Estimated by a model fitted to DFT

| Compound | Symmetry | Case | Method | Remark | Result |
|---|---|---|---|---|---|
| monoclinic HfO2 | - | magnesium atom occupying a hafnium site next to an extra, interstitial iron atom | estimated HSE06 | - | binding energy (attraction positive) for Mg_Hf(-2) + Fe_i(+3) → Mg_Hf–Fe_i(+1) 2.58 eV |
| 4H-SiC | - | Si occupying one C site adjacent to the Mg-on-Si substitution | ML-predicted HSE06 | - | binding energy (positive if they attract) (Mg_Si(0) + Si_C(0) → Mg_Si–Si_C(0)) 1.42 eV |
| alpha-Al2O3 | R-3c | Ag_Al-N_i pair | estimated HSE06 | - | stabilization energy of the pair in Ag_Al(0) + N_i(+2) → Ag_Al–N_i(+2) 1.35 eV |
| wurtzite AlN | - | nearest-neighbour pair of the P-on-N substitution and the Ni interstitial | surrogate HSE06 | - | binding energy evaluated at the valence band's top -0.85 eV |
| diamond cubic Si | Fd-3m | complex of interstitial Cl and Ca on the Si sublattice at nearest-neighbour separation | estimated HSE06 | shallow levels aren't counted | energy of the 0/-1 transition above the valence band top 0.67 eV |